Machine-learning estimates, not calculations

polar orthorhombic hafnium dioxide [Pca21, #29], S_O–Be_i center by surrogate HSE (remark: shallow levels aren't counted) → (0/-2) CTL above the VBM 5.41 eV
SiC [P63mc], La migration by the vacancy mechanism, 4H, on Si's site, paired with a vacancy of Si, charge -2 by ML-r²SCAN → migration barrier 3.58 eV
monoclinic HfZrO4 (hafnium zirconate) [Pc, #7], Cu_Hf–V_O center, ordered alloy by surrogate HSE (remark: shallow levels aren't counted) → (+1/0) CTL above the VBM 1.44 eV
cubic aluminium arsenide, Cl_As–Te_As center by estimated HSE (remark: shallow levels aren't counted) → (+3/+1) CTL above the VBM 0.94 eV
tetragonal strontium titanium oxide, Fe_Sr–Na_Ti center by surrogate HSE (remark: shallow levels aren't counted) → (+1/0) CTL above the VBM 0.42 eV
α-gallium(III) nitride, Cu_i–F_i center by ML-estimated HSE → pairing energy for p-type limit, E_F = E_v (positive means attraction) -0.14 eV
zincblende gallium(III) arsenide [F-43m, #216], F_As–Te_As center by estimated HSE (remark: shallow levels aren't counted) → (+3/+1) CTL above the VBM 0.29 eV
bulk 2H-tungsten disulphide, interstitial copper diffusion, doubly positive by surrogate r²SCAN → migration barrier 0.68 eV
h-boron nitride, Hf_B–Mg_B center by estimated HSE → pairing energy for p-type limit, E_F = E_v (positive means attraction) 0.57 eV
zincblende boron monoarsenide, O_As–Si_As center by ML-predicted HSE → pairing energy for O_As⁰ + Si_As⁻¹ → (O_As-Si_As)⁻¹ (positive means attraction) 0.2 eV
wurtzite AlN [P63mc], Sn on Al's site next to interstitial Li by ML-estimated HSE → pairing energy for Sn_Al⁻¹ + Li_i⁺¹ + e⁻ → (Sn_Al-Li_i)⁻¹ (positive means attraction) 1.3 eV
α-quartz GeO2 [P3121], vacancy of O next to interstitial Ni by ML-estimated HSE (remark: shallow levels aren't counted) → (+2/+1) CTL above the VBM 2.48 eV
beta-Ga2O3 [C2/m], Ti on Ga's site next to interstitial Co by surrogate HSE (remark: shallow levels aren't counted) → (+2/+1) CTL below the CBM 1.12 eV
alpha-quartz silicon dioxide [P3221, #154], Te_O–Cr_i center by surrogate HSE → pairing energy for Te_O⁺¹ + Cr_i⁺² → (Te_O-Cr_i)⁺³ (positive means attraction) -0.9 eV
diamond cubic Si [Fd-3m], interstitial H next to interstitial vanadium (V, which isn't a vacancy) by ML-HSE (remark: shallow levels aren't counted) → (+1/0) CTL above the VBM 0.65 eV
cubic diamond (carbon), I_C–C_i center by ML-estimated HSE → pairing energy for neutral pair from neutral constituents (positive means attraction) 5.3 eV
fluorite-type calcium difluoride, interstitial boron diffusion, singly positive by surrogate r²SCAN → migration barrier 1.38 eV
orthorhombic yttrium trifluoride, vacancy-assisted diffusion of substitutional sulfur on fluorine sites, net charge 0 by ML-estimated r²SCAN → migration barrier 1.2 eV
rutile stannic oxide, Be_Sn–C_O center by ML-predicted HSE (remark: shallow levels aren't counted) → (+2/0) CTL above the VBM 2.53 eV
B4 zinc(II) oxide, Cu_i–N_i center by surrogate HSE → pairing energy for n-type limit, E_F = E_c (positive means attraction) 1.2 eV
Y3Al5O12 [Ia-3d], vanadium migration by the interstitial mechanism, garnet, charge +2 by ML-HSE → migration barrier 1.1 eV
zincblende zinc(II) selenide, vacancy-assisted diffusion of substitutional fluorine on selenium sites, singly positive by estimated r²SCAN → migration barrier 2.16 eV
ZB indium(III) phosphide, Cl_P–N_i center by ML-HSE → pairing energy for Cl_P⁺² + N_i⁻¹ → (Cl_P-N_i)⁺¹ (positive means attraction) 1.39 eV
MgO [Fm-3m], Cu on Mg's site next to Ti on Mg's site by ML-estimated HSE → pairing energy for neutral pair from neutral constituents (positive means attraction) 1.95 eV
CuAu-I ordered InGaAs2, La_In–Mn_i center, ordered alloy by ML-HSE → pairing energy for p-type limit, E_F = E_v (positive means attraction) 0.19 eV
2H-molybdenum(IV) sulfide [P63/mmc, #194], B_Mo–P_S center by ML-HSE (remark: shallow levels aren't counted) → (0/-1) CTL above the VBM 0.31 eV
alpha-Al2O3 [R-3c], Se on O's site next to Sn on Al's site by estimated HSE → pairing energy for p-type limit, E_F = E_v (positive means attraction) -1.14 eV
fluorite-type cobalt disilicide, vacancy-assisted diffusion of substitutional carbon on cobalt sites by ML-r²SCAN → migration barrier 2.73 eV
alpha-SnO [P4/nmm], Ag on Sn's site next to In on Sn's site by ML-predicted HSE (remark: shallow levels aren't counted) → (-1/-2) CTL above the VBM 0.45 eV
monoclinic InGaZnO4 (indium gallium zinc oxide) [P2/m, #10], Fe_Ga–Si_In center, ordered alloy by estimated HSE → pairing energy for Fe_Ga⁰ + Si_In⁺¹ → (Fe_Ga-Si_In)⁺¹ (positive means attraction) 0.1 eV
cubic Cu2O (dicopper oxide) [Pn-3m, #224], Re_Cu–V_Cu center by ML-HSE → pairing energy for Re_Cu⁺² + V_Cu⁻¹ → (Re_Cu-V_Cu)⁺¹ (positive means attraction) 1.38 eV
zinc-blende GaSb [F-43m], Zr on Ga's site next to interstitial Ga by ML-predicted HSE → pairing energy for neutral pair from neutral constituents (positive means attraction) 0.42 eV